At the ML-DD-r²SCANH with spin-orbit coupling level, tetragonal cesium lead silicide (Cs₂PbSi) (I-42d) shows a predicted bandgap energy of 1.43 eV.
According to ML-r²SCAN, a (112)-oriented surface of monoclinic copper oxide (Cu₅O₂) (C2/c) has a workfunction of 5.18 eV.
According to ML-r²SCAN+rVV10 with HSE06 band edges, Pb₂O₃ (100) (P2₁/c) on a BeSe (111)A (F-43m) substrate has an E_v(Pb₂O₃) - E_v(BeSe) of -0.83 eV.
According to ML-r²SCAN, an amorphous SiO₂/HfO₂ stack with an oxide layer whose cations are 50% thulium and 50% titanium (remark: a learned potential made the glass; this method failed a lab check; the HfO2 is largely crystalline) has a gate threshold voltage shift of -0.104 V.
At the ML-r²SCAN+U level, trigonal barium cobalt fluoride (BaCo₂F₆) (P-31m) shows an electron band mass of 23.4 m₀.
At the ML-r²SCAN level, a (116)-oriented surface of tetragonal intermetallic Cu₃Ni₄Al (I4/mmm) shows a specific surface energy of 2.03 J/m^2.
According to ML-r²SCAN, Tl in Cu at 500 K has a free energy of solute segregation to grain boundaries of -0.75 eV.
At the ML-r²SCAN level, RaSrZnO3 (Cmcm) shows an electron band mass of 0.36 m₀.
According to ML-r²SCAN, the a-Al₂O₃–largely disordered Ru₃Lu interface (remark: a learned potential made the glass; this method failed a lab check) has an effective workfunction Φ_eff of 4.01 eV.
At the ML-r²SCAN level, CsK3Ti4V2Bi4O21 (P2) shows an ε_∞ (r2SCAN) of 4.40.
At the ML-r²SCAN level, nitrogen in aluminum at 500 K shows a free energy of solute segregation to grain boundaries of -0.37 eV.
At the ML-r²SCAN level, tetragonal La₆Ge₂Pt₁₃Au₃ (I-4m2) shows a B_0 of 134 GPa.
At the ML-r²SCAN+rVV10 with HSE06 band edges level, TiS₂ (0001) (P-3m1) covered by Ti₅Se₄ (100) (I4/m) (remark: this method failed a lab check) shows a Schottky barrier height for electrons of 0.27 eV.
At the ML-r²SCAN+rVV10 level, NiAl (110)/single-layer Sb₂Te₃ shows an unrelaxed work of adhesion of 1.02 J/m^2.
At the ML-r²SCAN level, Hf₂Pd on top of ZnO (0001) shows an interfacial energy σ of -4.70 J/m^2.
At the ML-HSE level, orthorhombic Al₆Fe₂GeO₁₄ (Fmm2) shows a predicted bandgap energy of 3.70 eV.
At the ML-r²SCAN level, W3Zr on amorphous ZrO2 (remark: a learned potential made the glass) shows an unrelaxed W_sep of 3.57 J/m^2.
According to ML-r²SCAN+rVV10, a-Hf₁₁.₉Zr₁₁.₂Te₆.₈La₄.₁O₆₆ (remark: a learned potential made the glass) has a ρ of 6.78 g/cm³.
According to ML-r²SCAN, orthorhombic titanium molybdenum germanide (TiMo₂Ge₆) (C222) has a B_0 of 159 GPa.
According to ML-r²SCAN+rVV10, NiSi₂ (110)/single-layer PtSe₂ has an unrelaxed work of adhesion of 0.50 J/m^2.
At the ML-r²SCAN level, tetragonal strontium hydride (P4₂/mnm) (at 300 kelvin) shows a monoisotopic lattice thermal conductivity of 12.6 W/m-K.
At the ML-r²SCAN+rVV10 level, the TiTe₂ (0001) (P-3m1)/La₂Zr₂O₇ (110) (Fd-3m) interface, fit 2 (remark: this method failed a lab check) shows an ideal work of separation of 0.27 J/m^2.
At the ML-r²SCAN level, monoclinic LaYTa₃Sb₃O₁₈ (P2₁) shows a ΔH_f of -2.68 eV atom⁻¹.
At the ML-BEEF-vdW, on RPBE's structures level, a (001)-oriented surface of triclinic Nd₂₈NbS₂₁O₃₀ (P1) shows a ΔE_ads of C* (DFT, BEEF-vdW) of 4.08 eV.
According to ML-r²SCAN+rVV10, Ga (010)/Ti-terminated Ti₂AlC (0001) (remark: this method failed a lab check) has an ideal work of separation of 3.71 J/m^2.
At the ML-r²SCAN level, tetragonal intermetallic Sc₂Mg₃Ru (P4/mmm) shows a B_0 of 60 GPa.
At the ML-r²SCAN+rVV10 with HSE06 band edges level, Ba₂ZrS₄ (001) (I4/mmm) on an InGaAs₂ (112) (P-4m2) [zincblende (110)] substrate shows an E_v(Ba₂ZrS₄) - E_v(InGaAs₂) of -1.35 eV.
At the ML-r²SCANh level, triclinic Al₁₁O₁₅N (P1) shows a static dielectric constant of 8.5.
According to ML-r²SCAN+rVV10, Ru(0001) on Mo2C(111) (ζ-Fe2N structure) (remark: this method failed a lab check) has an ideal work of separation of 4.23 J/m^2.
At the ML-r²SCAN level, a (010)-oriented surface of orthorhombic sodium aluminum titanium oxide (NaAl₅Ti₂O₁₂) (Pbam) (from the bulk band edges) shows a valence band maximum below the vacuum level of 6.12 eV.
According to ML-r²SCAN+U, monoclinic barium copper chromium fluoride (BaCuCrF₇) (C2) (at 300 kelvin) has a monoisotopic lattice thermal conductivity of 1.31 W/m-K.
According to ML-r²SCAN, orthorhombic VSbO₅ (Pnma) has a ΔH_f of -1.96 eV atom⁻¹.